# Surrogate-model predictions for real and hypothetical materials (not simulated directly)

a cubic zinc gallate (111)/cubic LiTl(100) stack was studied in ML-r2SCAN+rVV10 (remark: this method failed a lab check), where its W<sub>sep</sub> equals 2.7 J/m^2.
A (10-1)-oriented surface of monoclinic ScSe<sub>5</sub> (C2/m, No. 12) was studied in ML-r2SCAN+rVV10, where its γ<sub>surf</sub> equals 0.2 J/m^2.
non-crystalline Ge<sub>0.64</sub>Y<sub>0.36</sub>O<sub>1.82</sub> was studied in ML-DFT-r2SCAN (remark: a learned potential made the glass), where its predicted bandgap energy with band tails included equals 3.8 eV.
Within ML-r2SCAN+U and HSE06, monoclinic Ir<sub>2</sub>O<sub>3</sub> (C2/c, No. 15) is found to have an ε(0) of 12.
palladium(001) in contact with TaN-terminated ditantalum nitride (−12−11) (ε-Fe2N type) was studied in ML-r2SCAN+rVV10 (remark: this method failed a lab check), where its W<sub>sep</sub> equals 4.6 J/m^2.
Li on Mg's site in SrMgSi (Pnma) was studied in ML-r2SCAN with HSE06 band edges (remark: further charges may be stable), where its acceptor ionization energy (0/-1) equals 0.0 eV.
non-crystalline B<sub>0.76</sub>Si<sub>0.24</sub>O<sub>1.62</sub> was studied in ML-r2SCAN+rVV10 (remark: a learned potential made the glass), where its formation energy relative to the pure elements equals -2.6 eV per atom.
Within ML-r2SCAN+rVV10 with HSE06 band edges, Fm-3m TiC(100) on C2/m CuNbO3(110) (remark: this method failed a lab check) is found to have a Schottky barrier height for electrons of 0.8 eV.
the K<sub>x</sub>Na<sub>1−x</sub>TaO<sub>3</sub> (x = 0.5)/Ba<sub>x</sub>Pb<sub>1−x</sub>SnO<sub>3</sub> (x = 0.5) interface grown on KTaO<sub>3</sub>(001) was studied in an ML model of a dielectric-dependent hybrid + SOC (remark: this method failed a lab check), where its conduction band offset (second layer relative to the first layer) equals -0.4 eV.
A neutral missing O atom (v<sub>O</sub>) in tetragonal NaCaCu<sub>2</sub>O<sub>4</sub> (I4/mmm, No. 139) (μ_O at the O-rich limit) was studied in ML-DFT-r2SCAN, where its formation enthalpy equals 1.6 eV.
Within ML-r2SCAN, quasi-harmonic to first order, Mg3HfPt12 (Ccc2) is found to have a r2SCAN-calculated average linear thermal expansivity at T = 300 K of 10 ×10⁻⁶ K⁻¹.
monoclinic Tl<sub>5</sub>GeCr<sub>4</sub>OF<sub>29</sub> (P2<sub>1</sub>/m, No. 11) was studied in ML-DFT-HSE06, where its predicted electronic band gap equals 2.9 eV.
trigonal Ce<sub>2</sub>SbON (P3m1, No. 156) was studied in ML-DFT-HSE06, where its predicted electronic band gap equals 0.3 eV.
monolayer hafnium diselenide/niobium(100) was studied in ML-r2SCAN+rVV10, where its unrelaxed separation energy per unit area equals 2.3 J/m^2.
a zirconium disilicide/aluminum antimonide (001) Schottky contact was studied in ML-DFT-r2SCAN, where its specific interface energy γ<sub>i</sub> equals 0.6 J/m^2.
Within ML-DFT-r2SCAN, rhombohedral ZrIr<sub>2</sub>Ga<sub>4</sub> (R-3m, No. 166) is found to have a predicted electronic band gap of 0.0 eV.
Within ML-HSE06 + SOC, the In<sub>x</sub>Ga<sub>1−x</sub>P (x = 0.0625)/In<sub>0.3125</sub>Ga<sub>0.6875</sub>As<sub>0.0625</sub>P<sub>0.9375</sub> interface grown on ZnSe(110) (remark: this method failed a lab check) is found to have a conduction band offset (second layer relative to the first layer) of 0.0 eV.
triclinic CuIn<sub>2</sub>TaO<sub>4</sub> (P1, No. 1) was studied in ML-DFT-r2SCAN, where its formation energy equals -1.9 eV per atom.
the cubic calcium oxide (100)/cubic beryllium selenide (110) heterojunction was studied in ML-r2SCAN+rVV10 with HSE06 band edges, where its valence band offset (film relative to the substrate) equals 1.0 eV.
Within ML-DFT-r2SCAN, Pu2AlSi2 (Immm) is found to have a predicted electronic band gap of 0.0 eV.
Within ML-DFT-HSE06, Sr3HfNb4O15 (P4bm) is found to have a predicted electronic band gap of 3.7 eV.
orthorhombic Ba<sub>12</sub>TaTiFe<sub>41</sub>Cu<sub>2</sub>As<sub>4</sub> (Cmm2, No. 35) was studied in ML-DFT-r2SCAN, where its predicted electronic band gap equals 0.0 eV.
Within ML-r2SCAN+rVV10, a monoclinic AlGa<sub>3</sub>N<sub>4</sub>(010) [wurtzite (11-20)]/titanium monoselenide (0001) (P-6m2) stack (remark: this method failed a lab check) is found to have a W<sub>sep</sub> of 3.5 J/m^2.
Within ML-r2SCAN with HSE06 band edges, Li vacancy in LiAc2TaS6 (R-3) (remark: further charges may be stable) is found to have an acceptor ionization energy (0/-1) of 0.2 eV.
Na2Pb3ZrS6 (C2/m) was studied in ML-DFT-r2SCAN, where its electron effective mass equals 1.0 m₀.
Within ML-DFT-r2SCAN, monoclinic HfGeO<sub>4</sub> (P2/c, No. 13) is found to have an ε(0) of 18.
bilayer Ta2PtS6 was studied in ML-r2SCAN+rVV10 (remark: this method failed a lab check), where its work of separation W<sub>sep</sub> equals 0.34 J/m^2.
Within ML-r2SCAN+rVV10, a (001)-oriented surface of orthorhombic Y<sub>5</sub>Zn<sub>2</sub>O<sub>2</sub> (Imma, No. 74) is found to have a work function of 2.8 eV.
A (110)-oriented surface of chalcopyrite MgSiSb<sub>2</sub> was studied in an ML model of the study of adsorption in HSE06+D4 (starting from r2SCAN's structures), where its CO adsorption energy (HSE06+D4) equals -0.7 eV.
Within ML-r2SCAN+rVV10, vanadium(110) in contact with dimolybdenum nitride (101) (anti-anatase type) (remark: this method failed a lab check) is found to have a W<sub>sep</sub> of 5.3 J/m^2.
the cubic yttrium dodecaboride (110)/trigonal selenium(10-10) interface was studied in ML-r2SCAN+rVV10 with HSE06 band edges (remark: this method failed a lab check), where its Schottky barrier height for electrons equals 1.1 eV.
A (0001)-oriented surface of trigonal S<sub>2</sub>Al<sub>3</sub> (P-3m1, No. 164) was studied in ML-DFT-r2SCAN, where its work function equals 4.6 eV.